Properties predicted by machine learning for materials that may not exist (not calculations):

* trigonal lutetium chromium molybdenum oxide LuCrMoO6 (P-31c): ML-r2SCAN+U shifted to the HSE06 gap Abbe number V_d 11
* BaSrGeO4 (P212121): ML-r2SCAN shifted to the HSE06 gap Abbe number V_d 48
* orthorhombic thallium barium iron fluoride TlBaFeF6 (Imma): ML-r2SCAN+U shifted to the HSE06 gap Abbe number V_d 33
* triclinic CaPO3 (P-1): ML-r2SCAN shifted to the HSE06 gap Abbe number V_d 56
* monoclinic CsBHP3O10 (P2/c): ML-r2SCAN shifted to the HSE06 gap Abbe number V_d 87
* cubic Fr2RbAsCl6 (Fm-3m): ML-r2SCAN+rVV10 shifted to the HSE06 gap Abbe number V_d 20
* orthorhombic barium strontium titanium oxide BaSr2TiO5 (Immm): ML-r2SCAN shifted to the HSE06 gap Abbe number V_d 28
* TlHgRhCl6 (P312): ML-r2SCAN+rVV10 shifted to the HSE06 gap Abbe number V_d 13
* triclinic NiS2O7 (P-1): ML-r2SCAN shifted to the HSE06 gap Abbe number V_d 65
* monoclinic strontium magnesium bromide SrMg5Br12 (C2/m): ML-r2SCAN+rVV10 shifted to the HSE06 gap Abbe number V_d 37
* hexagonal Ra3ZnTiWO9 (P63mc): ML-r2SCAN shifted to the HSE06 gap Abbe number V_d 29
* monoclinic NaMg(SO4)F (C2/c): ML-r2SCAN shifted to the HSE06 gap Abbe number V_d 95
* monoclinic Tl2CaP4O12 (C2): ML-r2SCAN shifted to the HSE06 gap + SOC Abbe number V_d 41
* monoclinic calcium bismuth chromium oxide Ca2BiCrO6 (P21/c): ML-r2SCAN+rVV10 shifted to the HSE06 gap Abbe number V_d 9
* triclinic Ge11H15NO3 (P-1): ML-r2SCAN+rVV10 shifted to the HSE06 gap Abbe number V_d 10
* trigonal beryllium potassium iridium bromide BeKIrBr6 (P-31c): ML-r2SCAN shifted to the HSE06 gap Abbe number V_d 19
* monoclinic zinc nickel vanadium oxide ZnNiV4O12 (C2): ML-r2SCAN+U shifted to the HSE06 gap Abbe number V_d 18
* monoclinic Ni2(SO3)2(SO4) (P21/c): ML-r2SCAN shifted to the HSE06 gap Abbe number V_d 52
* CaHfGe2O7 (C2): ML-r2SCAN shifted to the HSE06 gap Abbe number V_d 51
* triclinic actinium lanthanum thulium oxide AcLa2Tm3O9 (P-1): ML-r2SCAN shifted to the HSE06 gap Abbe number V_d 44
* BaHf(NbO4)2 (P-3): ML-r2SCAN shifted to the HSE06 gap Abbe number V_d 37
* orthorhombic rubidium protactinium uranium oxide RbPa2UO8 (F222): ML-r2SCAN shifted to the HSE06 gap Abbe number V_d 31
* Ba5MgTa10O31 (Cmce): ML-r2SCAN shifted to the HSE06 gap Abbe number V_d 29
* trigonal francium strontium mercury fluoride Fr3SrHg2F9 (P-3m1): ML-r2SCAN shifted to the HSE06 gap Abbe number V_d 47
* orthorhombic F4H4N6 (Fdd2): ML-r2SCAN+rVV10 shifted to the HSE06 gap Abbe number V_d 52
* K5Na3Br8 (R-3m): ML-r2SCAN+rVV10 shifted to the HSE06 gap Abbe number V_d 38
* monoclinic Ca2MgUAs4O12 (P21/c): ML-r2SCAN shifted to the HSE06 gap Abbe number V_d 31
* monoclinic AlGaBr4Cl2 (Pm): ML-r2SCAN shifted to the HSE06 gap Abbe number V_d 33
* trigonal LuBiAsCl3 (P-3): ML-r2SCAN+rVV10 shifted to the HSE06 gap Abbe number V_d 6
* monoclinic C14H9FBr4O2 (P21): ML-r2SCAN+rVV10 shifted to the HSE06 gap Abbe number V_d 22
* monoclinic ZnTi(AsO4)2 (C2/m): ML-r2SCAN shifted to the HSE06 gap Abbe number V_d 27
* triclinic TlHP2O6 (P-1): ML-r2SCAN shifted to the HSE06 gap Abbe number V_d 45